# Machine-learning estimates for possibly hypothetical materials

We ran ML-r²SCAN+rVV10 with HSE06 band edges on monoclinic Al2O3(100)/orthorhombic Rb2P3(111) and found that its VBM of the film relative to the substrate is -4.43 eV.
When trigonal MgBr2(0001)/orthorhombic Pb2OClF(001), coincidence cell 2 is calculated with ML-r²SCAN+rVV10 with HSE06 band edges, the VBM of the film relative to the substrate is -0.94 eV.
When orthorhombic LiC(101)/anosovite-type Ta3N5(001) is calculated with ML-r²SCAN+rVV10 with HSE06 band edges, the VBM of the film relative to the substrate is -1.97 eV.
We ran ML-r²SCAN+rVV10 with HSE06 band edges on cubic BaZrO3(100)/tetragonal CuGaSe2(101) and found that its VBM of the film relative to the substrate is -1.70 eV.
We ran ML-r²SCAN+rVV10 with HSE06 band edges on R-3m NaHoS2(10-14) on P21/c La2Sn2O7(011) (remark: 4f levels left out) and found that its VBM of the film relative to the substrate is 1.60 eV.
We ran ML-r²SCAN+rVV10 with HSE06 band edges on cubic CsPbF3(100)/orthorhombic KAuO2(010) and found that its VBM of the film relative to the substrate is 0.58 eV.
We ran ML-r²SCAN+rVV10 with HSE06 band edges on orthorhombic Sc2S3(001)/tetragonal LaCuOS(101) and found that its VBM of the film relative to the substrate is -0.58 eV.
We ran ML-r²SCAN+rVV10 with HSE06 band edges on tetragonal BaSe3(001)/orthorhombic Zn2SnO4(001) [spinel (100)] and found that its VBM of the film relative to the substrate is 1.24 eV.
When cubic ZnTe(100)/cubic Rb2S(110) is calculated with ML-r²SCAN+rVV10 with HSE06 band edges, the VBM of the film relative to the substrate is 1.03 eV.
We ran ML-r²SCAN+rVV10 with HSE06 band edges on hexagonal MgTe(11-20)/cubic PbSe(110), coincidence cell 3 and found that its VBM of the film relative to the substrate is -0.78 eV.
When antifluorite K2Te(111)/monoclinic SrSiO3(100), coincidence cell 2 is calculated with ML-r²SCAN+rVV10 with HSE06 band edges, the VBM of the film relative to the substrate is 2.81 eV.
When rhombohedral SrNiF6(10-10)/trigonal HfS2(0001) is calculated with ML-r²SCAN+rVV10 with HSE06 band edges, the VBM of the film relative to the substrate is -3.30 eV.
When C2/m CuNbO3(110) on F-43m ErNiSb(110) is calculated with ML-r²SCAN+rVV10 with HSE06 band edges (remark: 4f levels left out), the VBM of the film relative to the substrate is -1.69 eV.
When 4H SiC(11-20)/calcium ferrite-type SrIn2O4(001), coincidence cell 3 is calculated with ML-r²SCAN+rVV10 with HSE06 band edges, the VBM of the film relative to the substrate is 2.11 eV.
We ran ML-r²SCAN+rVV10 with HSE06 band edges on half-Heusler NbFeSb(110)/tetragonal BaO2(001) and found that its VBM of the film relative to the substrate is 1.17 eV.
When Pnma SrIn2O4(100) on P-4m2 CdZnTe2(100) [zincblende (110)] is calculated with ML-r²SCAN+rVV10 with HSE06 band edges, the VBM of the film relative to the substrate is -2.31 eV.
When tetragonal SnO2(100)/BaPbO3(001) [Pnma] is calculated with ML-r²SCAN+rVV10 with HSE06 band edges, the VBM of the film relative to the substrate is -0.36 eV.
We ran ML-r²SCAN+rVV10 with HSE06 band edges on orthorhombic BaSiN2(010)/rhombohedral MgCN2(11-20) and found that its VBM of the film relative to the substrate is 2.23 eV.
When P-3m1 Ge2As2Te5(0001) on P21/m HfSe3(001) is calculated with ML-r²SCAN+rVV10 with HSE06 band edges, the VBM of the film relative to the substrate is 0.63 eV.
When tetragonal BaTiO3(110)/yellow TlI(010) is calculated with ML-r²SCAN+rVV10 with HSE06 band edges, the VBM of the film relative to the substrate is -1.80 eV.
When P-3m1 Ge2Sb2Te5(0001) on I-42m Cu2CdSiTe4(103) is calculated with ML-r²SCAN+rVV10 with HSE06 band edges, the VBM of the film relative to the substrate is 0.09 eV.
When rhombohedral CdCN2(11-20)/orthorhombic MgSiN2(010) is calculated with ML-r²SCAN+rVV10 with HSE06 band edges, the VBM of the film relative to the substrate is 0.21 eV.
When orthorhombic BaCu2S2(100)/cubic GaAs(110) is calculated with ML-r²SCAN+rVV10 with HSE06 band edges, the VBM of the film relative to the substrate is -0.20 eV.
When hexagonal MoS2(0001)/rhombohedral Bi2Te3(0001) is calculated with ML-r²SCAN+rVV10 with HSE06 band edges, the VBM of the film relative to the substrate is -0.29 eV.